Estimated by a model fitted to DFT

1. α-quartz SiO2, complex of a vacancy on the O site and interstitial Cu: ML-predicted HSE06 binding energy, neutral complex from neutral partners 1.78 eV
2. 4H-SiC (P63mc), Cr on Si's site next to Zn on C's site: ML-estimated HSE06 (remark: shallow levels aren't counted) ε(0/-1) − E_V 1.51 eV
3. α-Ge, nearest-neighbour pair of C at an interstitial site and the As-on-Ge substitution: ML-predicted HSE06 binding energy, neutral complex from neutral partners 0.71 eV
4. rhombohedral LaAlO3, N at an interstitial site and Nb occupying one Al site on neighbouring sites: ML-HSE06 binding energy of the +3 complex 0.04 eV
5. CdTe (F-43m), +3 state of Cr atom at an interstitial site, zinc-blende: surrogate r2SCAN migration energy 1.04 eV
6. bixbyite In2O3, Nb replacing an In atom beside a Mo atom occupying an In site: ML-predicted HSE06 reaction energy gain for Mo_In(+3) + Nb_In(+2) → Mo_In–Nb_In(+5) -1.69 eV
7. α-Al2O3 (R-3c), In on Al's site next to Te on O's site: surrogate HSE06 (remark: shallow levels aren't counted) ε(0/-2) − E_V 7.4 eV
8. hafnon (HfSiO4), complex of substitutional phosphorus on the silicon sublattice and tungsten substituting for hafnium: ML-estimated HSE06 (remark: shallow levels aren't counted) ε(-1/-2) above the valence band maximum 5.81 eV
9. wurtzite BeO, Cu_i interstitial paired with an extra, interstitial Fe atom: surrogate HSE06 (remark: shallow levels aren't counted) thermodynamic 0/-1 level above the valence band 7.28 eV
10. hexagonal La2O3, nearest-neighbour pair of one Ti atom in place of a host La atom and C on the O sublattice: surrogate HSE06 binding energy of the complex formed via C_O(+2) + Ti_La(+1) → C_O–Ti_La(+3) 1.42 eV
11. monoclinic Ga2O3, nearest-neighbour pair of a single P atom replacing O and an extra N atom between lattice sites: estimated HSE06 (remark: shallow levels aren't counted) +5/+4 charge-state transition energy above the VBM 0.55 eV
12. monoclinic HfO2, Al occupying one Hf site directly beside one Lu atom in place of a host Hf atom: surrogate HSE06 binding energy for all-neutral constituents 1.52 eV
13. m-ZrO2, complex of an interstitial C atom and substitutional W on the Zr site at nearest-neighbour separation: estimated HSE06 (remark: shallow levels aren't counted) ε(+5/+4) referenced to the valence band edge 2.27 eV
14. fluorite CeO2, Zr at a site normally held by Ce and Na at a site normally held by Ce side by side: ML-estimated HSE06 binding energy for Na_Ce(-3) + Zr_Ce(0) → Na_Ce–Zr_Ce(-3) 0.31 eV
15. anatase (TiO2), nearest-neighbor pair of Sr at a Ti site and Cl on the O site: ML-predicted HSE06 binding energy of the complex formed via Cl_O(+1) + Sr_Ti(0) → Cl_O–Sr_Ti(+1) 0.5 eV
16. diamond cubic Si (Fd-3m), nearest-neighbor pair of a Co_i interstitial and Sb at a Si site: ML-predicted HSE06 charge-conserving binding energy for Sb_Si(+1) + Co_i(0) → Sb_Si–Co_i(+1) -0.11 eV
17. SnO2, C on interstitial sites with charge +2, rutile: ML-r2SCAN migration barrier 1.25 eV
18. wurtzite AlN, Lu_Al-Si_N complex: ML-HSE06 complex binding energy for total charge 0 0.24 eV
19. bulk 2H-MoS2, O on S's site next to Zn on Mo's site: ML-estimated HSE06 charge-neutral pair binding energy 0.38 eV
20. Hf0.5Zr0.5O2 in hafnia's polar orthorhombic form, with Hf and Zr in alternate (001) planes, B_Zr-Ga_Hf pair: ML-predicted HSE06 binding energy (positive if they attract) (Fermi level at the conduction band's bottom) -0.14 eV
21. BN (F-43m), nearest-neighbour pair of Ge at a site normally held by B and the La_B substitutional defect: ML-HSE06 binding energy (positive if they attract) (Ge_B(+1) + La_B(+1) → Ge_B–La_B(+2)) -0.37 eV
22. WS2, Ge interstitial, q = +2, bulk 2H: ML-estimated r2SCAN migration barrier 1.25 eV
23. B4 ZnO, Mg on the Zn sublattice with a single Mn interstitial as its nearest neighbour: ML-estimated HSE06 stabilization energy of the pair in Mg_Zn(0) + Mn_i(+3) → Mg_Zn–Mn_i(+3) 0.04 eV
24. rock-salt MgO, nearest-neighbor pair of interstitial H and a Sc_Mg substitution: surrogate HSE06 binding energy (positive if they attract) (Fermi level at the valence band's top) -0.45 eV